Crystal; Symmetry; Functional; ion-clamped dielectric constant
CsTmZnS3; Cmcm; ML-r2SCAN and r2SCAN+rVV10; 4.50
Ga3Se2S; C2/m; ML-r2SCAN; 6.47